Surrogate-model predictions

ML-r2SCAN+rVV10 predicts that a film of cubic FeCo(110) on cubic CoSi2(111) has a separation work of 3.96 J m⁻².

ML-r2SCAN+rVV10 predicts that a film of orthorhombic Mo2C(010) on hexagonal Mg(0001) has a separation work of 2.88 J m⁻².

ML-r2SCAN+rVV10 predicts that Ca(001) in contact with SrMoO3(110) (remark: this method has passed no lab check, and failed one on pairs that react) has an ideal work of separation (W_sep) of 1.68 J m⁻².

ML-r2SCAN+rVV10 gives a film of cubic Fe3Al(100) on rhombohedral CuFeO2(01-12) (remark: this method failed a lab check: work of separation) a separation work of 2.03 J m⁻².

ML-r2SCAN+rVV10 predicts that a film of hexagonal CuS(0001) on hexagonal Na3P(10-10) (remark: this method failed a lab check: work of separation) has a separation work of 0.84 J m⁻².

ML-r2SCAN+rVV10 gives Im-3m Na(110) on P3221 SiO2(10-11) (remark: this method failed a lab check: work of separation) a separation work of 2.37 J m⁻².

ML-r2SCAN+rVV10 predicts that a film of orthorhombic Cu3Al(100) on cubic PdCu3(111) has a separation work of 3.72 J m⁻².

ML-r2SCAN+rVV10 predicts that a film of hexagonal TiB2(0001) on cubic TiRu(100) has a separation work of 6.12 J m⁻².

ML-r2SCAN+rVV10 gives P4/mmm CoPt(100) on P2/c YTaO4(010) (remark: this method failed a lab check: work of separation) a separation work of 1.07 J m⁻².

ML-r2SCAN+rVV10 gives a film of cubic ZnTe(100) on cubic CaSe(100) a separation work of 0.67 J m⁻².

ML-r2SCAN+rVV10 gives a film of rhombohedral RbLuO2(10-14) on trigonal La2O3(0001) a separation work of 0.97 J m⁻².

ML-r2SCAN+rVV10 gives a film of cubic Pt(110) on rhombohedral PdCoO2(0001) a separation work of 4.24 J m⁻².